# Learned estimates of DFT results (not calculations)

Task: estimate the ML-r2SCAN+rVV10 result for amorphous tellurium zirconium scandium oxide (Te₀.₅₁Zr₀.₂₈Sc₀.₂₁O₁.₈₉₅) (remark: a learned potential made the glass).
Answer: elastic modulus (E) 67 GPa

Q: What does ML-r2SCAN+rVV10 give for OsClF3 [P-1]?
A: The predicted VBM–CBM gap is 1.00 eV.

Task: estimate the ML-r2SCAN+rVV10 result for tetragonal Sn(110) on an orthorhombic ScGe(010) substrate (remark: this method failed a lab check).
Answer: work per unit area to separate the interface into two free surfaces 1.60 J/m2

Task: estimate the ML-r2SCAN+rVV10 result for a-Zr-Al-Ta-O (cation ratio Zr:Al:Ta = 83:13:4) (remark: a learned potential made the glass).
Answer: elastic modulus (E) 140 GPa

Q: What does ML-HSE06 give for Tl vacancy in Tl3Pb2UTe6 [C2/m] (remark: further charges may be stable)?
A: The (+/0) charge transition level above the VBM is 0.08 eV.

Task: estimate the ML-r²SCAN result for the (100) surface of AgNbN2 [Cm].
Answer: valence band maximum below the vacuum level 5.05 eV

Q: What does ML-r2SCAN+rVV10 give for AsGa₃Te₃ [Pmn2₁]?
A: The formation enthalpy is -0.38 eV/atom.

Task: estimate the ML-r2SCAN+rVV10 with HSE06 band edges result for a Sn(100) contact to single-layer BiOCl (remark: this method failed a lab check).
Answer: Schottky barrier height for electrons -0.23 eV

Task: estimate the ML-r2SCAN+rVV10 result for Ba₄HfNiZn₂ [F-43m].
Answer: predicted VBM–CBM gap 0.00 eV

Task: estimate the ML-r2SCAN+rVV10 with HSE06 band edges result for B₂₇-TiB(001) on tetragonal BaTiO₃(100) (remark: this method failed a lab check).
Answer: Schottky barrier height for electrons 0.21 eV

Q: What does ML-r2SCAN+rVV10 give for Rb3CePu3S8 [R-3m]?
A: The bulk elastic modulus is 38.7 GPa.

Task: estimate the ML-r²SCAN result for BScW(170) surface [Cmcm].
Answer: E_vac − E_F 3.99 eV